These calculated values have been blurred a little, so none is exact

* C (Fd-3m), Be on C's site next to interstitial C: approximate hybrid DFT (HSE06) (remark: Be_C–C_i(+2) has rearranged away from the named sites; Be_C–C_i(0) has rearranged away from the named sites) transition level above valence band (+2/0) 2.52 eV
* β-gallium sesquioxide (C2/m, No. 12), complex formed by a Fe atom occupying a Ga lattice site and a Be atom occupying a Ga lattice site: approximate hybrid DFT (HSE06) transition level above valence band (+1/0) 0.81 eV
* c-boron nitride, S atom occupying a N lattice site: approximate hybrid DFT (HSE06) (remark: at or just beyond a band edge in HSE06) transition level above valence band (+1/-1) 6.03 eV
* HfSiO4 (hafnium(IV) silicate) (I41/amd, No. 141), interstitial Pt (Pt_i) diffusion, zircon-type, 2+ charge state: approximate hybrid DFT (HSE06) migration barrier (along [0 0 1]) 0.9 eV
* rutile germanium(IV) oxide, complex formed by the Ge vacancy and a Sb atom occupying a Ge lattice site: approximate hybrid DFT (HSE06) (remark: v_Ge can rearrange into a lower defect) binding energy (positive if they attract) (Sb_Ge(+1) + v_Ge(-3) → Sb_Ge–v_Ge(-2)) 1.49 eV
* baddeleyite-type hafnium(IV) oxide, complex formed by a H interstitial and a Sc atom occupying a Hf lattice site: approximate hybrid DFT (HSE06) transition level above valence band (+1/0) 0.54 eV
* Sc2O3 (Ia-3), In migration by the vacancy mechanism, bixbyite, on Sc's site, paired with a vacancy of Sc, charge -3: approximate DFT (r2SCAN) migration barrier (in all three dimensions) 2.62 eV
* bixbyite yttrium sesquioxide, complex formed by the O vacancy and a Zr atom occupying an Y lattice site: approximate hybrid DFT (HSE06) binding energy (positive if they attract) (Zr_Y(-1) + v_O(-1) → Zr_Y–v_O(-2)) 0.22 eV
* rutile TiO2 (P42/mnm), Nb on Ti's site next to a vacancy of Ti: approximate hybrid DFT (HSE06) (remark: sensitive to the host's soft mode) binding energy (positive if they attract) (Nb_Ti(+1) + v_Ti(-4) → Nb_Ti–v_Ti(-3)) 0.28 eV
* MgO (magnesium monoxide), complex formed by a Na atom occupying a Mg lattice site and a N atom occupying an O lattice site: approximate hybrid DFT (HSE06) (remark: N_O–Na_Mg(+4) may not be converged) transition level above valence band (+4/+3) -0.01 eV
* zinc-blende ZnS (F-43m), Ag on Zn's site next to a vacancy of Zn: approximate hybrid DFT (HSE06) (remark: Ag_Zn–v_Zn can rearrange into a lower defect) transition level above valence band (-1/-2) 1.7 eV
* cassiterite (tin(IV) oxide), complex formed by the Sn vacancy and a Sb atom occupying a Sn lattice site: approximate hybrid DFT (HSE06) (remark: the host may rearrange around Sb_Sn–v_Sn(0); Sb_Sn–v_Sn can rearrange into a lower defect; v_Sn(0) can rearrange into a lower defect; the host may rearrange around v_Sn(0); v_Sn can rearrange into a lower defect) binding energy (positive if they attract) (Fermi level at mid-gap) 0.75 eV
* Si (elemental silicon), complex formed by substitutional S and substitutional C: approximate hybrid DFT (HSE06) binding energy (positive if they attract) (between neutral defects) 0.81 eV
* wurtzite AlN (P63mc), Mg on Al's site next to S on N's site: approximate hybrid DFT (HSE06) binding energy (positive if they attract) (Fermi level at the conduction band's bottom) 0.58 eV
* GaN (gallium mononitride), complex formed by a Fe atom occupying a Ga lattice site and a Be atom occupying a Ga lattice site: approximate hybrid DFT (HSE06) transition level above valence band (-1/-2) 3.39 eV
* ZnSe (zinc monoselenide), complex formed by a H interstitial and the Zn vacancy: approximate hybrid DFT (HSE06) (remark: the host may rearrange around v_Zn–H_i(+1)) binding energy (positive if they attract) (v_Zn(0) + H_i(+1) → v_Zn–H_i(+1)) 0.81 eV
* rhombohedral LaAlO3 (R-3c), Ca on La's site next to a vacancy of La: approximate hybrid DFT (HSE06) (remark: the host may rearrange around Ca_La–v_La(+1); a lower state of Ca_La–v_La(+1) may be missing; the host may rearrange around Ca_La–v_La(0)) transition level above valence band (+1/0) 0.15 eV
* 4H-carborundum, complex formed by a Mg atom occupying a Si lattice site and a Cl atom occupying a C lattice site: approximate hybrid DFT (HSE06) transition level above valence band (0/-1) 2.9 eV
* monoclinic ZrO2 (P21/c), Al on Zr's site next to Ga on Zr's site: approximate hybrid DFT (HSE06) binding energy (positive if they attract) (between neutral defects) 1.82 eV
* corundum (aluminum(III) oxide), complex formed by the O vacancy and a Zn atom occupying an Al lattice site: approximate hybrid DFT (HSE06) binding energy (positive if they attract) (Zn_Al(-1) + v_O(+2) → Zn_Al–v_O(+1)) 1.7 eV
* hexagonal La2O3 (P-3m1), Hf on La's site next to a vacancy of La: approximate hybrid DFT (HSE06) transition level above valence band (+1/0) 0.99 eV
* AlAs (F-43m), Zn migration by the interstitial mechanism, zinc-blende, charge 0: approximate DFT (r2SCAN) migration barrier (in all three dimensions) 0.97 eV
* YOF (yttrium oxide fluoride) (R-3m, No. 166), interstitial Co (Co_i) diffusion, rhombohedral, 1+ charge state, unpaired electrons: 2: approximate DFT (r2SCAN) (remark: In r2SCAN the search met a form with two or more host atoms on other elements' sites, 1.6 eV under the path's top) migration barrier (within the (0 0 1) plane) 2.55 eV
* diamond-cubic Ge (Fd-3m), Ga on Ge's site next to interstitial O: approximate hybrid DFT (HSE06) binding energy (positive if they attract) (Fermi level at the conduction band's bottom) -0.09 eV
* zinc-blende SiGe (F-43m), As on Si's site next to As on Si's site, an ordered alloy: approximate hybrid DFT (HSE06) (remark: As_Si–As_Si(+2) can rearrange into a lower defect; As_Si–As_Si can rearrange into a lower defect) binding energy (positive if they attract) (Fermi level at mid-gap) -0.06 eV
* CdTe (cadmium(II) telluride), complex formed by an In atom occupying a Cd lattice site and an As atom occupying a Te lattice site: approximate hybrid DFT (HSE06) binding energy (positive if they attract) (between neutral defects) 2 eV
* GaSb (gallium(III) antimonide), complex formed by a Zn atom occupying a Ga lattice site and a Ga-on-Sb antisite: approximate hybrid DFT (HSE06) (remark: Ga_Sb(0) may not be converged) binding energy (positive if they attract) (between neutral defects) 0.13 eV
* ordered Hf0.5Zr0.5O2 (Pc, No. 7), complex formed by a W atom occupying a Hf lattice site and a C atom occupying an O lattice site, atomically ordered alloy: approximate hybrid DFT (HSE06) transition level above valence band (-1/-2) 4.52 eV